Machine-learning estimates, not calculations

Pmmn Cu3Al(001) on Fm-3m LiF(100) by ML-r2SCAN+rVV10 (remark: this method failed a lab check: work of separation) -> work of separation 0.4 J m-2
P42/mnm CoGa3(111)/F-43m InAs(111)A stack by ML-r2SCAN+rVV10 (remark: this method failed a lab check: work of separation) -> work of separation 1.7 J m-2
P63/mmc K3Bi(10-11)/I4/mmm Ca4P2O(110) stack by ML-r2SCAN+rVV10 -> work of separation 0.7 J m-2
Pm-3m VTc(110) on Pm-3m CoGa(110) by ML-r2SCAN+rVV10 -> work of separation 4.3 J m-2
Im-3m V(100)/Cmcm CaTi2O4(001) stack by ML-r2SCAN+rVV10 -> work of separation 2.8 J m-2
I4/mmm Pt2Si(112)/Fdd2 Sr3As4(010) stack by ML-r2SCAN+rVV10 (remark: this method failed a lab check: work of separation) -> work of separation 1.5 J m-2
P42/nmc Nb4O5(100)/C2/m CuAl(001) stack by ML-r2SCAN+rVV10 -> work of separation 2.8 J m-2
P-421c Pd4S(110)/C2/m TaSb2(20-1) stack by ML-r2SCAN+rVV10 -> work of separation 2.9 J m-2
I4/m Zr5Te4(110) on P21/m ZrTe3(001) by ML-r2SCAN+rVV10 -> work of separation 0.8 J m-2
P63/mmc Nb2GaC(0001) on Fddd TiSi2(001) by ML-r2SCAN+rVV10 -> work of separation 4.6 J m-2
Pnma TiB(101) on Pm-3n Nb3Pt(110) by ML-r2SCAN+rVV10 -> work of separation 5.4 J m-2
F-43m TmNiSb(100)/Fd-3m Si(100) stack by ML-r2SCAN+rVV10 -> work of separation 2.3 J m-2